Learned estimates of DFT results

compound  space group  theory  estimated minimum direct band gap with spin-orbit coupling [eV]
RhCuTl2F6  Fm-3m, #225  ML-HSE06  1.55
α-BiSeO3Cl  -  ML-HSE06  4.15